Approximate values from a learned model for possibly hypothetical materials (not calculations):

crystal & space group & system & method & remark & result \\
\hline
a-Te0.7As0.3 & - & - & an ML model of a learned potential & - & volumetric mass density 5.57 g/cm3 \\
Ru4Pd7CuZn36 & R-3m & - & ML-DFT-r2SCAN & - & formation energy from the elements -0.24 eV/atom \\
a-Sr0.64Si0.36O1.36 & - & - & an ML model of a learned potential & - & volumetric mass density 3.90 g/cm3 \\
natroxalate (Na2C2O4) & - & (1 1 -1) face & ML-r2SCAN+rVV10 & - & ionization potential 5.99 eV \\
AlFe4Ge2 & I4/mcm & - & ML-DFT-r2SCAN & - & predicted energy gap 0.00 eV \\
HgCu2SiTe2Se2 & C2 & absolute temperature 300 K & ML-r2SCAN+rVV10 & - & κL (isotopically pure) 1.47 W/m-K \\
PuMn12As12WO39 & P-1 & - & ML-r2SCAN+U and HSE06 & - & εs 11.1 \\
Ge6S2N6O & P31 & - & ML-DFT-r2SCAN & - & B0 75 GPa \\
BiFeBa2O5 & P21/m & absolute temperature 300 K & ML-r2SCAN+U & - & κL (isotopically pure) 1.73 W/m-K \\
amorphous Te49Sb28Zn15Ga8 oxide & - & - & ML-r2SCAN+rVV10 & a learned potential made the glass & volumetric mass density 5.59 g/cm3 \\
BaScHO2 & P3221 & Fe on O's site & ML-r2SCAN with HSE06 band edges & further charges may be stable & (0/1-) acceptor level above the valence band 3.30 eV \\
amorphous Al68Zn23In9 oxide & - & - & ML-r2SCAN+rVV10 & a learned potential made the glass & volumetric mass density 3.98 g/cm3 \\